Rough figures, taken from calculations and perturbed at random

According to approximate HSE06, the La_Hf-Mg_Hf complex in monoclinic HfO2 (remark: the host may rearrange around La_Hf–Mg_Hf(0)) has an association energy for La_Hf(0) + Mg_Hf(0) → La_Hf–Mg_Hf(0) of 1.03 eV.
At the approximate HSE06 level, a nearest-neighbor pair of an extra, interstitial O atom and a Ge_Y substitution in cubic Y2O3 in Ia-3 (remark: the host may rearrange around Ge_Y–O_i(+3)) shows a binding energy (positive if they attract) (Ge_Y(+1) + O_i(+2) → Ge_Y–O_i(+3)) of 0.77 eV.
According to approximate HSE06, a nearest-neighbor pair of a N atom at an interstitial site and Ga in place of one Al atom in wurtzite AlN has a ε(+1/0) − E_V of 2.43 eV.
At the approximate HSE06 level, an empty As lattice site as a nearest neighbour of the Be-on-Al substitution in B3 AlAs shows an energy lowering upon pairing, Be_Al(-1) + v_As(0) → Be_Al–v_As(-1) of 0.63 eV.